Estimates, from a fitted model

Columns: ML-estimated bulk modulus [GPa]; ML-estimated formation energy [eV/atom]; ML-estimated melting temperature T_m [K]; ML-estimated Debye temperature [K]
Mn2CoP2O10: 95 -2.1 1302 540
iron nickel phosphide Fe<sub>2.61</sub>Ni<sub>0.39</sub>P: 167 -0.37 1344 400
Ca0.1Cd0.9O: 134 -1.5 1589 330
aluminum cobalt bismuth oxide Al<sub>3.96</sub>Co<sub>0.04</sub>Bi<sub>2</sub>O<sub>9</sub>: 122 -2.7 1683 490
Mn3V3Fe17Si3C6: 205 -0.22 1603 490
BaSrFe4As4: 68 -0.62 1572 290
LiAsSi<sub>2</sub>O<sub>6</sub>: 53 -2.6 981 460
K<sub>6</sub>EuPt<sub>3</sub>I<sub>3</sub>Br<sub>12</sub>: 14.1 -1.4 756 120
F (fluorine): 4.01 -0.22 78.0 160
Ba<sub>3</sub>Mo<sub>0.8</sub>Mn<sub>0.2</sub>NbO<sub>8.5</sub>: 77 -2.9 1700 330
vanadium indium oxide VIn<sub>2</sub>O<sub>4</sub>: 135 -2.1 1695 380
Yb4PbSe7: 62 -1.7 1636 200
Pt<sub>2</sub>Mo<sub>3</sub>Cd intermetallic: 231 -0.17 1767 310
ErSn2Rh2: 124 -0.79 1767 250
aluminum gallium nitride Al<sub>0.95</sub>Ga<sub>0.05</sub>N (P6<sub>3</sub>mc): 207 -1.6 2592 920
SrTi(SiO<sub>3</sub>)<sub>3</sub> (P-6c2): 118 -3.2 1731 590
FeLa4: 32.4 -0.01 895 150
Ca2MgAs2: 46.6 -1.2 1597 330
calcium lanthanum oxide Ca<sub>0.99</sub>La<sub>0.01</sub>O: 113 -3.3 3023 640
barium magnesium hydride BaMgH<sub>4</sub>: 37.3 -0.48 1009 370
Tb<sub>0.8</sub>La<sub>0.2</sub> intermetallic: 36.6 -0.05 1382 160
zinc cobalt oxide Zn<sub>1.34</sub>Co<sub>1.66</sub>O<sub>4</sub> (Fd-3m): 205 -1.5 1802 520
BaGa<sub>4</sub>Ni<sub>2</sub>RuO<sub>11</sub>: 146 -2.0 1719 440
ZrC<sub>0.77</sub>O<sub>0.23</sub>: 221 -1.6 3419 650